Surrogate-model predictions

ZnS [F$\bar{4}$3m], interstitial vanadium diffusion, zinc-blende, q=+3 | ML-hybrid DFT (HSE06) | migration barrier 1.34 eV
CaF2 [Fm-3m], interstitial Sn diffusion, fluorite-type, charge +4 | estimated HSE06 | migration barrier 2.45 eV
AlAs, N_As-V_As pair carrying total charge 0, zinc-blende | ML-predicted r2SCAN | kinetic barrier to long-range diffusion 2.65 eV
rhombohedral LiTaO3, interstitial Br in charge state -1 | ML-predicted r2SCAN | migration barrier 1.09 eV
ZrO2, vacancy-mediated C_O (V_O partner) carrying total charge -2, monoclinic | surrogate HSE06 | migration barrier 3.02 eV
Ti [P63/mmc], Be_Ti-V_Ti pair, hcp | estimated r2SCAN | kinetic barrier to long-range diffusion 0.9 eV
TiO2 [P42/mnm], P_i [+3], rutile | ML-r2SCAN | energy barrier for diffusion (excluding formation) 1.11 eV
rutile GeO2, S atom at an interstitial site carrying total charge -2 | ML-HSE06 | rate-limiting migration barrier 0.56 eV
SnO2 [P42/mnm], interstitial Ti [+2], rutile | ML-estimated HSE06 | migration barrier 1.5 eV
WS2 [P63/mmc], migration of interstitial Cr, bulk 2H, charge +2 | estimated r2SCAN | migration barrier 1 eV
wurtzite GaN, vacancy-mediated Sr_Ga (V_Ga partner) [-4] | ML-estimated r2SCAN | migration enthalpy 2.58 eV
Cu2O [Pn-3m], interstitial Pt with charge +2, cuprite | ML-predicted r2SCAN | rate-limiting migration barrier 0.82 eV
rock-salt MgO, Sn interstitial [0] | estimated r2SCAN | kinetic barrier to long-range diffusion 0.65 eV
SiC [F-43m], Hf hopping via vacancies, 3C, on C's site, paired with a vacancy of C, charge -1 | ML-estimated HSE06 | diffusion barrier 4.9 eV
Y2O3 [Ia-3], +1 state of Lu_i, bixbyite | ML-estimated r2SCAN | rate-limiting migration barrier 1.77 eV
zinc-blende GaSb, F in interstitial configuration in the -1 charge state | surrogate r2SCAN | kinetic barrier to long-range diffusion 0.93 eV